Surrogate-model predictions

{"formula": "I4/mmm TiAl3(001) on I41/a SrMoO4(001)", "xc": "ML-predicted r2SCAN+rVV10", "remark": "this method failed a lab check: work of separation", "work of separation W_sep [J/m²]": 1.52}